Formula; Space group; Functional; Result
Mg2FeUO6; R3, no. 146; ML-r2SCAN+U; vibrational energy at 0 K 64 meV atom⁻¹
GaLu(PO4)2; C2, no. 5; ML-DFT (r2SCAN); average speed of sound 3.2 km/s